Surrogate-model predictions for materials that may not exist (not calculations):

rhombohedral Bi2Se2Te (space group R3m, #160), one bismuth and one tellurium atom with their lattice sites swapped, charge: 0 by ML-r²SCAN+rVV10 => E_f (close antisite pair) 1.52 eV
Fe–Ni–Zr–B metallic glass (39 at.% Fe, 22 at.% Ni, 9 at.% Zr and 30 at.% B) by ML-DFT-r2SCAN (remark: a learned potential made the glass; the modulus is about 15% above a fully relaxed glass's) => tensile modulus 173 GPa
RhPb2/AlGaAs2 (110) metal-semiconductor junction by ML-r²SCAN with HSE06 band edges (remark: this method failed a lab check) => barrier height Φ_Bn 0.98 eV
(150) orthorhombic Ga7Pd2Y3 surface (space group Cmmm, #65) by ML-DFT-r2SCAN => work function φ 3.93 eV